Surrogate-model predictions

1. Sr2YInSe5 in Cmc21, (100) surface, from the bulk band edges: ML-r²SCAN+rVV10 IP 5.24 eV